Predictions of a model fitted to DFT for possibly hypothetical materials (not first-principles results).

Ca2F18Zn7 (P-1); ML-DFT (r2SCAN); shear modulus 31.2 GPa
Cs2CaCl4 (I4/mmm), (001) surface; ML-DFT (r2SCAN); surface energy 0.11 J/m2
In0.8125Ga0.1875P/In0.75Al0.25As0.25P0.75 on InP(001); ML-HSE06 + spin-orbit coupling (remark: this method failed a lab check); electron barrier from the first layer into the second 0.18 eV
non-crystalline (Al2O3)0.37(SiO2)0.425(La2O3)0.205; ML-DFT (r2SCAN) (remark: a learned potential made the glass); static dielectric constant 11.1
Mo3TcW4(11-20) (R-3m); ML-DFT (r2SCAN); surface energy 3.22 J/m2
Au2F4S(10-17) (R-3m); ML-r2SCAN+rVV10; ionization potential 7.26 eV
MgS3Zn2 (Cmc21); ML-B3LYP; static dielectric constant 7.5
solid solution of cadmium in palladium at a temperature of 550 K; ML-DFT (r2SCAN); free energy of segregation to grain boundaries -0.15 eV
Ba2Ag2Se5 (Pna21), (110) surface; ML-r2SCAN+U+rVV10; ionization potential 4.49 eV
Sr2NBr(10-14) on top of Ag3PS4(100); ML-r2SCAN+rVV10 (remark: this method failed a lab check); work of separation 0.85 J/m²
non-crystalline (ZnO)0.4(ZrO2)0.35(Bi2O3)0.131(Al2O3)0.119; ML-r2SCAN+rVV10 (remark: a learned potential made the glass); density 6.03 g/cm³
FeK4Te3 (P21/m); ML-DFT (r2SCAN); bulk modulus 16.0 GPa
amorphous P56Y39La5 oxide; ML-DFT (r2SCAN) (remark: a learned potential made the glass); static dielectric constant 9.4
Co3O8V2 (R-3m); ML-r2SCAN+U and HSE06; electronic permittivity 4.75
amorphous SiO2/HfO2 with an oxide layer of 75% Sn and 25% Yb; ML-DFT (r2SCAN) (remark: a learned potential made the glass; this method failed a lab check; the HfO2 is largely crystalline); threshold shift -0.052 V
non-crystalline Si0.96Ta0.04O1.299N0.481; ML-DFT (r2SCAN) (remark: a learned potential made the glass); estimated gap with tail states 2.91 eV
Ag8O27Ru8 (P1); ML-DFT (r2SCAN); plasma frequency 0.95 eV
Dy5Fe3O12 (C2/m); ML-DFT (r2SCAN); bulk modulus 163 GPa
GeMgNa2(0001) (P63/mmc), from the bulk band edges; ML-hybrid DFT (HSE06); ionization potential 2.20 eV
non-crystalline (SiO2)0.491(P2O5)0.145(ZrO2)0.252(B2O3)0.113; ML-r2SCAN+rVV10 (remark: a learned potential made the glass); density 2.79 g/cm³
CuSiY(0001) (P63/mmc); ML-DFT-PBEsol; surface energy 1.77 J/m2
GaN(000-1) with a Sc2Sb overlayer; ML-r2SCAN with HSE06 band edges (remark: this method failed a lab check); electron barrier 0.23 eV
amorphous Ge14Si14Te44Se28; ML-hybrid DFT (HSE06) (remark: a learned potential made the glass); estimated gap without tail states 1.67 eV
1T-TaS2–MoSi2N4 monolayer interface; ML-r2SCAN+rVV10 with HSE06 band edges (remark: this method failed a lab check); electron barrier 1.60 eV